Rough figures, taken from calculations and perturbed at random

Within approximate HSE06, S on C's site next to Ti on Si's site in 4H-SiC is found to have a +2/+1 transition level relative to the CBM (downward) of 1.31 eV.